Estimates, from a fitted model

For each compound: ML-estimated φ [eV]; ML-estimated atomic volume [Å³]; ML-estimated characteristic Debye temperature [K]
Bi2Te2.4O0.6, 4.87, 30.1, 150
LuAl5W2O15, 5.25, 10.07, 580
YHg6, 4.26, 22.9, 130
F, 6.54, 15.15, 160
CeAl10Mo2, 4.00, 16.82, 470
Zn0.9Ge1.1N2, 5.33, 11.45, 590
K4FeSi2Ag5Se10, 4.44, 26.4, 160
TaMoO4, 4.51, 11.37, 490
CaY9Pd6, 3.12, 24.7, 200
Cd0.7Pt0.3, 4.22, 20.6, 210
Gd1.8Tm0.2Al3.05Ge3, 3.96, 20.4, 310
HfAs2Se6 (R3), 5.36, 25.6, 170
Mo0.97W0.03Se2, 5.07, 20.1, 250
Cu3NbS3.5Se0.5, 5.16, 20.4, 290
Sn2SbS1.33Se0.67I3, 4.92, 33.3, 150
Pt0.97Se1.92S0.08, 5.22, 20.3, 210